| compound | method | density (d) [g cm⁻³] |
|---|---|---|
| a-SiAlON (28.6 at.% Si, 8.1 at.% Al, 51.3 at.% O and 12 at.% N) | an ML model of a learned potential | 2.51 |
| a-SiCaON (33.5 at.% Si, 2.5 at.% Ca, 53.1 at.% O and 10.9 at.% N) | an ML model of a learned potential | 2.46 |
| amorphous As26Ga17S57 | an ML model of a learned potential | 3.23 |
| amorphous V58Te42 oxynitride with 12% N | an ML model of a learned potential | 4.46 |
| a-Ge-Se-Si-Sb-As (39 at.% Se, 7 at.% Si, 7 at.% Sb and 6 at.% As, balance Ge) | an ML model of a learned potential | 4.58 |
| amorphous silicon aluminum oxide (Al/(Si+Al) = 0.26) | an ML model of a learned potential | 2.29 |
| a-Se-Ge-As (28 at.% Ge and 19 at.% As, balance Se) | an ML model of a learned potential | 4.30 |
| a-Se-As-Sb (16 at.% As and 5 at.% Sb, balance Se) | an ML model of a learned potential | 4.32 |
| a-S-Se (43 at.% Se, balance S) | an ML model of a learned potential | 2.91 |
| a-Se-Ga-Si-Sb (19 at.% Ga, 15 at.% Si and 7 at.% Sb, balance Se) | an ML model of a learned potential | 4.14 |
| amorphous Ba65Si35 oxide | an ML model of a learned potential | 4.50 |
| amorphous silicon lanthanum aluminum oxide (La/(Si+La+Al) = 0.34, Al/(Si+La+Al) = 0.2) | an ML model of a learned potential | 3.93 |
| amorphous silicon zinc oxide (Zn/(Si+Zn) = 0.37) | an ML model of a learned potential | 2.76 |
| amorphous strontium silicon yttrium titanium oxide (Si/(Sr+Si+Y+Ti) = 0.19, Y/(Sr+Si+Y+Ti) = 0.17, Ti/(Sr+Si+Y+Ti) = 0.05) | an ML model of a learned potential | 4.21 |
| a-Se-Ga (9 at.% Ga, balance Se) | an ML model of a learned potential | 4.17 |
| amorphous Si46Al38Sc16 oxide | an ML model of a learned potential | 2.64 |
| amorphous Ge22Se25Te53 | an ML model of a learned potential | 4.93 |
| amorphous As45Ca43Ta12 oxynitride with 15% N | an ML model of a learned potential | 4.47 |
| amorphous Si46Ta41Y13 oxide | an ML model of a learned potential | 4.68 |
| amorphous aluminum silicon yttrium oxide (Al0.79Si0.19Y0.02O1.595) | an ML model of a learned potential | 2.85 |
| amorphous Si66Ta34 oxynitride with 12% N | an ML model of a learned potential | 4.01 |
| amorphous Sc33Se49Te18 | an ML model of a learned potential | 4.50 |
| a-SiMgYON (30.1 at.% Si, 5.9 at.% Mg, 3.6 at.% Y, 38 at.% O and 22.3 at.% N) | an ML model of a learned potential | 2.95 |
| a-S-As-Ga (30 at.% As and 17 at.% Ga, balance S) | an ML model of a learned potential | 3.37 |
| amorphous Si93La4Ta3 oxide | an ML model of a learned potential | 2.48 |
| amorphous Ge87Ta13 oxide | an ML model of a learned potential | 3.70 |
| a-Te-Ge-Se (32 at.% Ge and 32 at.% Se, balance Te) | an ML model of a learned potential | 4.74 |
| a-Ga-Sc-O (cation ratio Ga:Sc = 80:20) | an ML model of a learned potential | 4.21 |
| a-Te-Ge-Ga (11 at.% Ge and 8 at.% Ga, balance Te) | an ML model of a learned potential | 5.46 |
| a-SiScTiON (28.4 at.% Si, 7.7 at.% Sc, 2.3 at.% Ti, 39.5 at.% O and 22.2 at.% N) | an ML model of a learned potential | 2.87 |
| amorphous Al71Si29 oxynitride with 21% N | an ML model of a learned potential | 2.84 |
| amorphous Si88Ti7Mg5 oxide | an ML model of a learned potential | 2.21 |